Machine-learning estimates, not calculations

Q: What does surrogate HSE give for Ga replacing Hf next to Mo replacing Si in zircon-type hafnium(IV) silicate?
A: The binding energy Eb (energy released on pairing) for Ga_Hf⁻¹ + Mo_Si⁺¹ -> (Ga_Hf–Mo_Si)⁰ is 0.8 eV.